Surrogate-model predictions

At the ML-predicted r²SCAN+rVV10 level, cubic ZrRh₃ (100) covered by tetragonal MoSi₂ (001) shows a separation work of 5.4 J/m2.

At the ML-predicted r²SCAN+rVV10 level, cubic ScS (100) covered by orthorhombic HfSi (210) shows a separation work of 1.7 J/m2.

According to ML-predicted r²SCAN+rVV10, the NiAl (110)–bixbyite-structured In₂O₃ (110) interface (remark: this method failed a lab check: a work of adhesion's change between two substrates) has an ideal work of separation (W_sep) of 1.93 J/m2.

According to ML-predicted r²SCAN+rVV10, tetragonal K₂MgH₄ (001) covered by orthorhombic OsP₂ (101) has a separation work of 0.61 J/m2.